Crystal  Space group  System  Theory  E_vac − E_F [eV]
Ba8LiHo3Cd24  R-3m, no. 166  (10-10) facet  ML-r²SCAN+rVV10  2.92
LaYTl  Pnma, no. 62  (1 0 1) facet  ML-DFT-PBEsol  3.14
Y2Au6Ga  P-3m1, no. 164  (10-10) facet  ML-DFT (r2SCAN)  4.39
La6FeAu2  P2_1/c, no. 14  (1 1 0) facet  ML-DFT (r2SCAN)  2.77
Mo3CoB3  Cmcm, no. 63  (0 1 1) facet  ML-DFT (r2SCAN)  4.47
TiWTe4  P2_1/m, no. 11  (1 0 -1) facet  ML-r²SCAN+rVV10  4.82
Zn3AuCd  P21/m  (10-1) surface  ML-DFT (r2SCAN)  4.24
Sc6As5Se  R3m  (11-20) surface  ML-DFT (LDA)  4.15
ScHf2Al5  I4/mmm, no. 139  (1 0 1) facet  ML-DFT (r2SCAN)  4.11
Ru2GaSn  P6_3/mmc, no. 194  (10-11) facet  ML-r²SCAN+rVV10  4.62
ordered TbTe0.25Se0.75  P6_3/mmc, no. 194  (10-10) facet  ML-r²SCAN+rVV10  3.19
In2PbP2  P63/mmc  (20-21) surface  ML-r²SCAN+rVV10  4.09